Approximate values from a learned model for real and hypothetical materials.

Bi<sub>2</sub>S<sub>6</sub>O<sub>21</sub> (space group P-1), W<sub>O</sub>, in the growth that favours it most | ML-r²SCAN with HSE06 band edges (remark: further charges may be stable) | formation energy with Fermi level at valence band top (charge +1): 3.06 eV
anti-bixbyite Mg<sub>3</sub>N<sub>2</sub>, H<sub>i</sub>, in the growth that favours it most | ML-r²SCAN with HSE06 band edges (remark: further charges may be stable) | formation energy with Fermi level at valence band top (charge +1): -1.03 eV
Bi<sub>4</sub>Ti<sub>3</sub>O<sub>12</sub> (space group Pc), Si<sub>Bi</sub>, in the growth that favours it most | ML-r²SCAN with HSE06 band edges (remark: further charges may be stable) | formation energy with Fermi level at valence band top (charge +1): -0.29 eV
BaSr3F8 (space group Pm-3m), Li on Sr's site, in the growth that favours it most | ML-r²SCAN with HSE06 band edges (remark: further charges may be stable) | formation energy with Fermi level at valence band top (charge +1): 1.88 eV
ordered Ba<sub>0.5</sub>Sr<sub>0.5</sub>O (space group Pnma), Li<sub>Sr</sub>, in the growth that favours it most | ML-r²SCAN with HSE06 band edges (remark: further charges may be stable) | formation energy with Fermi level at valence band top (charge +1): 1.21 eV
Ba3SrSb2O9 (space group P63/mmc), Gd on Ba's site, in the growth that favours it most | ML-r²SCAN with HSE06 band edges (remark: further charges may be stable) | formation energy with Fermi level at valence band top (charge +1): -1.53 eV
LiB<sub>13</sub>C<sub>2</sub> (space group Imma), Al<sub>C</sub>, in the growth that favours it most | ML-r²SCAN with HSE06 band edges (remark: further charges may be stable) | formation energy with Fermi level at valence band top (charge +1): 1.79 eV
SbAs<sub>3</sub>Se<sub>6</sub> (space group P2<sub>1</sub>/m), O<sub>As</sub>, in the growth that favours it most | ML-r²SCAN+rVV10 with HSE06 band edges (remark: further charges may be stable) | formation energy with Fermi level at valence band top (charge +1): 1.09 eV